Estimated by a model fitted to DFT

ML-predicted HSE06 gives the Au_C-Sb_C pair in 4H-SiC (P63mc) a fixed-charge binding energy for Au_C(-1) + Sb_C(+1) → Au_C–Sb_C(0) of 0.86 eV.